Estimates, from a fitted model

For each compound: ML-estimated volume per atom [Å³]; ML-estimated Debye θ [kelvin]; ML-estimated melting point [K]; ML-estimated highest zone-centre phonon frequency [cm⁻¹]; ML-estimated energy of formation [eV atom⁻¹]
S0.9Te0.1 25.9, 180, 440, 473, -0.02
Eu₅H₃N₄SCl₃ 16.95, 270, 1200, 1323, -1.7
Bi₅BC₉Br₂N₂F₂ 20.4, 160, 800, 2286, -0.03
MgOSb 18.05, 310, 1400, 524, -1.7
ScAgPd 17.36, 270, 1500, 221, -0.60
BaBi₂O (barium bismuth oxide) 28.9, 150, 1100, 303, -1.3
Ca₄MgCo₄H₆C₂O₁₈ 10.06, 480, 1200, 2333, -1.9
Sc₁₁Pt₄ intermetallic 21.0, 230, 1700, 260, -0.8
EuSc2P2 22.5, 330, 2000, 327, -1.4
Se₉As₄ 26.3, 160, 570, 291, -0.09
YFeSi2Sn2O11 12.11, 530, 1700, 1000, -2.6
YbPtGe₀.₆Si₁.₄ 17.98, 260, 1600, 413, -0.9
ZrTeAs 22.3, 320, 1700, 247, -1.0
orthorhombic rubidium tetrafluorozincate (Pna2₁, #33) 17.55, 260, 940, 427, -2.9
Be13P 8.60, 1100, 1800, 842, -0.10
PrAlO (praseodymium aluminum oxide) 18.77, 380, 1900, 467, -2.2